# Learned estimates of DFT results for possibly hypothetical materials

- triclinic Mg9Be3Zn4Cd16S32 in P-1, triclinic, T/K = 300: ML-r2SCAN+rVV10 heat-capacity-weighted anharmonic linewidth (% of frequency) 1.68
- monoclinic potassium indium aluminum phosphide (K4In3AlP4) in Pm, monoclinic, T/K = 300: ML-r2SCAN heat-capacity-weighted anharmonic linewidth (% of frequency) 2.27
- orthorhombic thulium silver sulfide (TmAgS2) in Pnma, orthorhombic, T/K = 300: ML-r2SCAN heat-capacity-weighted anharmonic linewidth (% of frequency) 5.43
- Rb2PdTe2 in Immm, at 300 K: ML-r2SCAN+rVV10 heat-capacity-weighted anharmonic linewidth (% of frequency) 2.65
- orthorhombic strontium chloride (SrCl2) in Pnma, orthorhombic, T/K = 300: ML-r2SCAN+rVV10 heat-capacity-weighted anharmonic linewidth (% of frequency) 3.62
- cubic lithium magnesium antimonide (LiMgSb) in F-43m, cubic, T/K = 300: ML-r2SCAN+rVV10 heat-capacity-weighted anharmonic linewidth (% of frequency) 1.42
- trigonal rubidium potassium zinc arsenide (RbKZn2As2) in P-3m1, trigonal, T/K = 300: ML-r2SCAN+rVV10 heat-capacity-weighted anharmonic linewidth (% of frequency) 1.77
- monoclinic Au2CdSiTeSe3 in Cm, monoclinic, T/K = 300: ML-r2SCAN heat-capacity-weighted anharmonic linewidth (% of frequency) 6.68
- triclinic thallium manganese oxide (Tl3MnO3) in P-1, triclinic, T/K = 300: ML-r2SCAN heat-capacity-weighted anharmonic linewidth (% of frequency) 6.35
- Gd4Zr2Mn2Po3S10 in Pm, at 300 K: ML-r2SCAN+rVV10 heat-capacity-weighted anharmonic linewidth (% of frequency) 2.55
- trigonal magnesium aluminum selenide (Mg2Al2Se5) in P-3m1, trigonal, T/K = 300: ML-r2SCAN+rVV10 heat-capacity-weighted anharmonic linewidth (% of frequency) 1.81
- Sr4As2S in I-42d, at 300 K: ML-r2SCAN heat-capacity-weighted anharmonic linewidth (% of frequency) 2.64
- tetragonal YRuSbO6 in P42nm, tetragonal, T/K = 300: ML-r2SCAN heat-capacity-weighted anharmonic linewidth (% of frequency) 1.28
- IrPS4 in C2/m, at 300 K: ML-r2SCAN+rVV10 heat-capacity-weighted anharmonic linewidth (% of frequency) 0.57
- rhombohedral SiPd3O8 in R-3m, rhombohedral, T/K = 300: ML-r2SCAN heat-capacity-weighted anharmonic linewidth (% of frequency) 0.42
- monoclinic MgSb2F12 in C2, monoclinic, T/K = 300: ML-r2SCAN+rVV10 heat-capacity-weighted anharmonic linewidth (% of frequency) 2.96
- rhombohedral SnGe3Te4 in R3m, rhombohedral, T/K = 300: ML-r2SCAN heat-capacity-weighted anharmonic linewidth (% of frequency) 1.98
- tetragonal iron platinum tungsten oxide (FePtWO6) in P42nm, tetragonal, T/K = 300: ML-r2SCAN heat-capacity-weighted anharmonic linewidth (% of frequency) 1.34
- orthorhombic europium zinc arsenide (EuZn2As2) in Pnma, orthorhombic, T/K = 300: ML-r2SCAN heat-capacity-weighted anharmonic linewidth (% of frequency) 2.25
- tetragonal silver aluminum scandium sulfide (Ag2AlScS4) in I-4, tetragonal, T/K = 300: ML-r2SCAN heat-capacity-weighted anharmonic linewidth (% of frequency) 5.41
- HfSnSe4 in Cmc21, at 300 K: ML-r2SCAN+rVV10 heat-capacity-weighted anharmonic linewidth (% of frequency) 1.39
- orthorhombic rubidium cobalt selenide (Rb2Co3Se4) in Ibam, orthorhombic, T/K = 300: ML-r2SCAN heat-capacity-weighted anharmonic linewidth (% of frequency) 2.11
- tetragonal Be5S3Se2 in I-4m2, tetragonal, T/K = 300: ML-r2SCAN heat-capacity-weighted anharmonic linewidth (% of frequency) 0.33
- cubic potassium hafnium chloride (K2HfCl6) in Fm-3m, cubic, T/K = 300: ML-r2SCAN+rVV10 heat-capacity-weighted anharmonic linewidth (% of frequency) 7.90
- LiCuO2 in C2/m, at 300 K: ML-r2SCAN heat-capacity-weighted anharmonic linewidth (% of frequency) 3.47
- cubic calcium hafnium zirconium oxide (Ca2HfZrO6) in Fm-3m, cubic, T/K = 300: ML-r2SCAN heat-capacity-weighted anharmonic linewidth (% of frequency) 6.73
- orthorhombic calcium magnesium titanium fluoride (CaMg2TiF8) in Cmmm, orthorhombic, T/K = 300: ML-r2SCAN+U heat-capacity-weighted anharmonic linewidth (% of frequency) 2.80
- BaSrYNbO6 in P42/n, at 300 K: ML-r2SCAN heat-capacity-weighted anharmonic linewidth (% of frequency) 5.64
- MgIn2TeO6 in C2/c, at 300 K: ML-r2SCAN heat-capacity-weighted anharmonic linewidth (% of frequency) 2.32
- cubic Sr4N2Se in Fd-3m, cubic, T/K = 300: ML-r2SCAN+rVV10 heat-capacity-weighted anharmonic linewidth (% of frequency) 3.29
- monoclinic Mn2S3O8 in C2/m, monoclinic, T/K = 300: ML-r2SCAN+U heat-capacity-weighted anharmonic linewidth (% of frequency) 4.60
- Ruddlesden-Popper Sr2MnO4, T/K = 300: ML-r2SCAN+U heat-capacity-weighted anharmonic linewidth (% of frequency) 1.93